Machine-learning estimates, not calculations

{"compound": "CuAu(001) [P4/mmm] on an YCu5(10-10) [P6/mmm] substrate", "method": "surrogate r2SCAN+rVV10", "work of separation [J/m^2]": 3.34}
{"compound": "Ti3Ge(110) [I-4] on a ScGe2(010) [Cmcm] substrate", "method": "surrogate r2SCAN+rVV10", "work of separation [J/m^2]": 2.97}
{"compound": "TiSe(10-10) [P63/mmc] on a TaMoN(001) [P4/nmm] substrate", "method": "surrogate r2SCAN+rVV10", "work of separation [J/m^2]": 0.97}
{"compound": "TiB(101) [Pnma] on an YbIn(110) [Pm-3m] substrate", "method": "surrogate r2SCAN+rVV10", "work of separation [J/m^2]": 2.67}
{"compound": "film of Au(111) on YTaO4(010) (M′-fergusonite type)", "method": "surrogate r2SCAN+rVV10", "remark": "this method failed a lab check: a work of adhesion's change between two substrates", "work of separation [J/m^2]": 0.53}
{"compound": "LaCu2(10-10) [P6/mmm] on an Au(111) [Fm-3m] substrate", "method": "surrogate r2SCAN+rVV10", "work of separation [J/m^2]": 2.72}
{"compound": "W(110) [Im-3m] on a LiBr(100) [Fm-3m] substrate", "method": "surrogate r2SCAN+rVV10", "remark": "this method failed a lab check: work of separation", "work of separation [J/m^2]": 0.44}
{"compound": "Fm-3m Ag(111) on Pm-3m RuAl(111)", "method": "surrogate r2SCAN+rVV10", "work of separation [J/m^2]": 2.73}